Estimates for ideal, clean interfaces

formula  theory  remark  work of separation [J/m²]
cubic TbZn(110) on cubic LuIr2(110)  ML-estimated r²SCAN+rVV10  -  4
tetragonal IrO2(101) on orthorhombic PdGe(111)  ML-estimated r²SCAN+rVV10  -  2.28
cubic ThN(100) on hexagonal Ti5Si3(10-10)  ML-estimated r²SCAN+rVV10  -  2.97
P-3m1 Ag2F(01-11) on Pnma Nb2C(100)  ML-estimated r²SCAN+rVV10  -  2.99
tetragonal WB(112) on tetragonal BiOBr(001)  ML-estimated r²SCAN+rVV10  this method failed a lab check: work of separation  0.52
Fm-3m KBr(100) on F-43m ScAuSn(110)  ML-estimated r²SCAN+rVV10  -  0.45
tetragonal BaTe3(100) on trigonal MgBr2(0001)  ML-estimated r²SCAN+rVV10  -  0.15
cubic YRh2(110) on hexagonal Ta4AlC3(0001)  ML-estimated r²SCAN+rVV10  -  4.57